# Learned estimates of DFT results for possibly hypothetical materials

ML-HSE06 run on orthorhombic PtGeSe (space group Pca21), F at the Se position (FSe) (remark: further charges may be stable) finished: (+1/0) charge transition level above the VBM = 0.80 eV
ML-r²SCAN+rVV10 with HSE06 band edges run on orthorhombic Na2AuSb (space group Cmcm), C at the Sb position (CSb) (remark: further charges may be stable) finished: (+1/0) charge transition level above the VBM = 0.16 eV
ML-r²SCAN with HSE06 band edges run on tetragonal Ca2ZnN2 (space group I4/mmm), Fe at the Zn position (FeZn) (remark: further charges may be stable) finished: (+1/0) charge transition level above the VBM = 0.74 eV
ML-DD-RSH-CAM run on rhombohedral Co3GaO6 (space group R-3), O vacancy (VO) (remark: further charges may be stable) finished: (+1/0) charge transition level above the VBM = 2.80 eV
ML-r²SCAN with HSE06 band edges run on RbAlSiO4 (space group Pna21), Mn on Al's site (remark: further charges may be stable) finished: (+1/0) charge transition level above the VBM = 1.85 eV
ML-r²SCAN+rVV10 with HSE06 band edges run on orthorhombic MgZnBeS3 (space group Pmn21), S antisite on the Zn site (SZn) (remark: further charges may be stable) finished: (+1/0) charge transition level above the VBM = 0.95 eV
ML-r²SCAN+rVV10 with HSE06 band edges run on Ca2LaGaTe5 (space group Cmc21), Bi on Te's site (remark: further charges may be stable) finished: (+1/0) charge transition level above the VBM = 0.44 eV
ML-r²SCAN with HSE06 band edges run on monoclinic Sr3W2O9 (space group C2/c), La at the Sr position (LaSr) (remark: further charges may be stable) finished: (+1/0) charge transition level above the VBM = 3.76 eV
ML-r²SCAN with HSE06 band edges run on triclinic InTi3N5 (space group P-1), Ti self-interstitial (Ti(i)) (remark: further charges may be stable) finished: (+1/0) charge transition level above the VBM = 1.60 eV
ML-r²SCAN with HSE06 band edges run on ZnSnO3 (space group R3c), interstitial H (remark: further charges may be stable) finished: (+1/0) charge transition level above the VBM = 3.14 eV
ML-HSE06 run on hexagonal Tl3As2SeS5 (space group P63), F at the S position (FS) (remark: further charges may be stable) finished: (+1/0) charge transition level above the VBM = 1.12 eV
ML-r²SCAN+rVV10 with HSE06 band edges run on monoclinic Sr2AlGeP (space group P21/m), Gd at the Sr position (GdSr) (remark: further charges may be stable; 4f levels left out) finished: (+1/0) charge transition level above the VBM = 0.61 eV
ML-DD-RSH-CAM run on spinel Mg2SiO4, Li at the Mg position (LiMg) (remark: further charges may be stable) finished: (+1/0) charge transition level above the VBM = 1.50 eV
ML-r²SCAN with HSE06 band edges run on rhombohedral AgGaO2 (space group R-3m), Cl at the O position (ClO) (remark: further charges may be stable) finished: (+1/0) charge transition level above the VBM = 2.01 eV
ML-HSE06 run on monoclinic AgMgGeSe3 (space group Cc), Ge antisite on the Mg site (GeMg) (remark: further charges may be stable) finished: (+1/0) charge transition level above the VBM = 0.55 eV